Estimates, from a fitted model

For each compound: ML-estimated atomic volume [Å³]; ML-estimated thermal conductivity k [W/mK]; ML-estimated hardness [GPa]
Eu2Pb2O7 = 14.1 2.38 8
Ni3Li14Al16O12 = 11.4 21.9 5.1
TlGaSnSe4 = 29 0.61 1.4
AgFeRbC2O3 = 17.9 1.67 2.8
BiSBr0.71Cl0.29 = 26 0.76 0.8
Zn11P8Rh18 = 13.4 15.0 5.6
CdHg(SeCP)4 = 23 1.85 2.0
W2ScNaO8 = 11.9 3.05 5.5
TaLa0.04Fe0.96Te3 (P21) = 25 1.60 2.1
SeO4 = 16.2 3.30 1.5
KZn3.95Cu0.05B3O9 = 12.7 3.78 5.8
K2SnH10Cu8 = 12.2 2.67 2.5
RbLi2Ga2B2.9Bi0.1O9 = 12.0 2.66 5.3
AlK3S3 = 28 1.17 1.0
Ta4Er3Cs3S16 (P21/c) = 26 0.79 2.3
CeF5K3Se2 = 21 1.32 2.0
Cs4O41Te4 = 17.4 1.03 1.7
PrAg3Si7 = 18.0 13.2 6.6
AgV5S8 = 17.2 2.11 4.6
Nb2BeCsPO9 = 14.8 1.51 7.9
Te2SbAgO7 = 14.4 1.45 4.1
Rb2NaAgF6 = 16.1 1.64 2.3
CsZn(NO2)3 = 14.3 1.35 1.5
Na5MgGa3Hg4Te12 = 31 0.393 1.0